# Approximate values from a learned model for known or invented materials (not simulated directly)

| Compound | Symmetry | Functional | Plasma frequency ω_p [eV] |
|---|---|---|---|
| Tb3Al3Pd7Au6 | P6_3/mmc | ML-DFT (r2SCAN) | 3.57 |
| Ca3Rh4N4 | Imm2 | ML-DFT (r2SCAN) | 4.07 |